Properties predicted by machine learning

[ML-r²SCAN+rVV10] Cs₂Y₂PuSe₆ [No. 12]: cohesion energy = 4.68 eV/atom
[ML-DFT (r2SCAN)] MnIrSn [No. 216]: cohesion energy = 4.87 eV/atom
[ML-DFT (r2SCAN)] SrSc₂In₆Pb₃S₁₆ [No. 1]: cohesion energy = 3.93 eV/atom
[ML-r²SCAN+rVV10] CeAl₂Ge [No. 123]: cohesion energy = 4.41 eV/atom
[ML-DFT (r2SCAN)] MnAuSb₂ [No. 6]: cohesion energy = 3.05 eV/atom
[ML-DFT (r2SCAN)] HfPtB [No. 148]: cohesion energy = 7.02 eV/atom
[ML-DFT (r2SCAN)] ZrAu₄C₄ [No. 164]: cohesion energy = 5.52 eV/atom
[ML-DFT (r2SCAN)] Ba₃ZnMg₃ [No. 12]: cohesion energy = 1.87 eV/atom
[ML-r²SCAN+rVV10] FrCs₂AlGa₂ [No. 129]: cohesion energy = 2.23 eV/atom
[ML-DFT (r2SCAN)] ScHf₄N₆ [No. 63]: cohesion energy = 7.29 eV/atom
[ML-DFT (r2SCAN)] VRu₂Co [No. 123]: cohesion energy = 5.60 eV/atom
[ML-r²SCAN+rVV10] OsBr [No. 198]: cohesion energy = 4.88 eV/atom